These calculated values have been blurred a little, so none is exact

approximate HSE06 predicts that an extra N atom between lattice sites and Al on the Ga sublattice side by side in wurtzite GaN has an energy released by the reaction Al_Ga(0) + N_i(-1) → Al_Ga–N_i(-1) of 0.08 eV.
approximate HSE06 gives mobile interstitial Sn [+2] in InP (zinc-blende) a migration energy (in all three dimensions) of 1.09 eV.
approximate HSE06 gives the first-neighbour pair formed by Ti on the Zr sublattice and F occupying one O site in m-ZrO2 a neutral-state association energy of 1.49 eV.
approximate HSE06 predicts that interstitial Ge diffusion in ZrSiO4 in I41/amd (zircon-type, charge +4) (remark: r2SCAN's barrier changed by +0.51 eV from the smaller supercell to the larger, so it may not be converged in the cell's size) has a migration enthalpy (along [0 0 1]) of 1.4 eV.
approximate HSE06 predicts that Ge on La's site next to Ge on La's site in hexagonal La2O3 has a binding energy in the neutral charge state of 2.11 eV.
approximate HSE06 gives one C atom in place of a host O atom as a nearest neighbour of F occupying one O site in monoclinic HfO2 in P21/c (remark: at or just beyond a band edge in HSE06) a -1/-2 charge-state transition energy above the VBM of 5.73 eV.
approximate HSE06 predicts that the N-on-C substitution with P at a site normally held by Si as its nearest neighbour in zinc-blende SiC has a binding energy of the pair in charge state 0 of -0.48 eV.
approximate HSE06 predicts that tellurium substituting for silicon beside gold on the silicon site in silicon has a charge-conserving binding energy for Au_Si(-1) + Te_Si(+2) → Au_Si–Te_Si(+1) of 1.35 eV.
approximate HSE06 gives a complex of Hf replacing an Al atom and a H_i interstitial in wurtzite AlN an energy gain upon Hf_Al(+1) + H_i(-1) → Hf_Al–H_i(0) of 1.29 eV.
approximate HSE06 predicts that the N_O-Si_Al pair in α-Al2O3 (remark: N_O–Si_Al(+4) may not be converged) has a (+4/+3) level measured from the valence band maximum of 0.34 eV.
approximate HSE06 gives a nearest-neighbor pair of Zn at a Cu site and substitutional Cl on the O sublattice in cuprite Cu2O (remark: the host may rearrange around Cl_O–Zn_Cu(-1); the host may rearrange around Cl_O(-1)) a fixed-charge binding energy for Cl_O(-1) + Zn_Cu(0) → Cl_O–Zn_Cu(-1) of 1.06 eV.
approximate HSE06 predicts that the O monovacancy with C occupying one O site as its nearest neighbour in bixbyite In2O3 in Ia-3 has a neutral binding energy of 1.38 eV.